Calculated results with some random noise added

HfO2 (space group No. 29), yttrium–yttrium complex (Y_Hf–Y_Hf) by approximate HSE06 hybrid DFT → binding energy E_b (neutral defects, positive means attraction) 0.06 eV